Surrogate-model predictions

silicon, single H interstitial immediately neighbouring interstitial Co by estimated HSE06 => binding energy with the Fermi level at mid-gap 0.81 eV